Estimates, from a fitted model

# ML-estimated energy gap [eV]; ML-estimated optical dielectric constant
GeCl₀.₀₁O₁.₉₉ (P3₂21, #154) | 5.6 2.88
Sr2Ni0.2Pt0.8O8H8 (P21/c) | 2.8 3.20
RbLaTe₂O₆ | 3.7 3.62
HoHO₂ | 5.6 3.59
BaNa0.06Li0.94SbSe3 (Pbam) | 1.7 7.2
Ti(CuS)₃ | 1.0 9.8
Ag₄Bi₂S₅ | 1.0 11.0
CdBClO₂ | 4.7 3.17
BiB | 0.75 13.4
K5Ti6AgS27 | 1.5 5.9
Zn₀.₈Fe₀.₂S (P6₃mc, #186) | 2.7 5.5
Cs0.32Rb0.68Cl | 8.2 2.32
Pd₂Pt₃Pb₂F₂₀ | 2.2 3.14
NaTb₀.₈₅Cd₀.₁₅S₂ | 3.3 4.89
KNaGe2O5 | 4.8 2.58
BaCu₂Ge₀.₃₆Sn₀.₆₄Se₄ | 1.6 7.3
AuAsSe3 | 1.1 11.4
Sn₀.₃₅O₀.₁₅Pb₀.₈₅Se₀.₆₅ | 0.51 18.0
B₁.₇₈Ga₀.₂₂O₃ | 6.0 2.63
Mg₃As₁.₇₉P₀.₂₁ | 1.8 7.7
Rb₀.₀₅K₀.₉₅LuS₂ | 4.0 4.50
Cs₀.₅₉Li₀.₄₁Ru₄O₈ | 0.20 11.7
Bi₂S₇Cl₈ | 2.2 4.67
Cs3As1.2Sb0.8Br9 | 2.4 4.60
Ag3SBr0.6I0.4 | 1.0 6.3
Rb₂CrCuTe₄ | 0.35 7.7
KCu0.97Li0.03SnSe3 | 1.2 6.8
CdAg2(PSe3)2 | 2.0 7.4
Hf0.7Zr0.3La4Se4O4 | 1.5 6.4
Sc1.7Fe0.3Ge2O7 (C2/m) | 3.7 3.49
Rb3Ag9(NbS4)4 | 2.4 4.76
RbPW₂O₉ (P2₁2₁2₁, #19) | 3.4 3.66